Predictions of a model fitted to DFT for materials that may not exist (not calculations):

compound, symmetry, functional, r²SCAN orientation-averaged coefficient of linear thermal expansion at 300 K [×10⁻⁶ K⁻¹]
La₂CrGa₂Si₃Ge, #109, "ML-r2SCAN, quasi-harmonic to first order", 14.5
Cu₆GaSi, #25, "ML-r2SCAN, quasi-harmonic to first order", 16.9
Li₂₄PrHf, #63, "ML-r2SCAN, quasi-harmonic to first order", 30.4
Mo₄GaLiC₂, #187, "ML-r2SCAN, quasi-harmonic to first order", 8.2
Mo₃S₄, #187, "ML-r2SCAN+rVV10, quasi-harmonic to first order", 8.7
CdCo2O4, Fd-3m, "ML-r2SCAN, quasi-harmonic to first order", 5.3
Zr₄InFe₁₀B₄N, #139, "ML-r2SCAN, quasi-harmonic to first order", 8.5
LiZnAs₂P, #216, "ML-r2SCAN, quasi-harmonic to first order", 13.9